Crystal & Functional & Remark & Density [g cm⁻³] \\
\hline
melt-quenched amorphous arsenic-tellurium-selenium (41 at.% As, 39 at.% Te and 20 at.% Se) & ML-r2SCAN+rVV10 & a learned potential made the glass & 5.1 \\
amorphous zirconium-magnesium-gallium (53 at.% Zr, 28 at.% Mg and 19 at.% Ga) & ML-r2SCAN & a learned potential made the glass & 5.2 \\
amorphous Ti70Ta26Ni4 oxide & ML-r2SCAN+rVV10 & a learned potential made the glass & 5.2 \\
melt-quenched amorphous B$_{18.5}$Ge$_{11.3}$In$_{7.9}$O$_{62.3}$ & ML-r2SCAN+rVV10 & a learned potential made the glass & 3.8 \\
melt-quenched amorphous Hf$_{13.6}$W$_{13.9}$Al$_{1.4}$O$_{71.1}$ & ML-r2SCAN+rVV10 & a learned potential made the glass & 6.8 \\
melt-quenched amorphous La$_{13.2}$Hf$_{11}$Y$_{8.7}$Al$_{4.9}$O$_{62.2}$ & ML-r2SCAN+rVV10 & a learned potential made the glass & 6.6 \\
melt-quenched amorphous Si$_{15.3}$Ta$_{8.6}$Zr$_8$O$_{68.1}$ & ML-r2SCAN+rVV10 & a learned potential made the glass & 4.4 \\
melt-quenched amorphous Ge$_{21.4}$Al$_{7.4}$Si$_{6.3}$O$_{61.7}$N$_{3.2}$ & ML-r2SCAN+rVV10 & a learned potential made the glass & 3.4 \\
melt-quenched amorphous gallium-arsenic-selenium (34 at.% Ga, 5 at.% As and 61 at.% Se) & ML-r2SCAN+rVV10 & a learned potential made the glass & 4.7 \\
amorphous Ge50Al50 oxide & ML-r2SCAN+rVV10 & a learned potential made the glass & 3.8 \\
melt-quenched amorphous antimony-tellurium-selenium (23 at.% Sb, 25 at.% Te and 52 at.% Se) & ML-r2SCAN+rVV10 & a learned potential made the glass & 5.3 \\
melt-quenched amorphous Lu$_{17}$Hf$_{14.8}$Si$_{4.3}$O$_{63.8}$ & ML-r2SCAN+rVV10 & a learned potential made the glass & 8.6 \\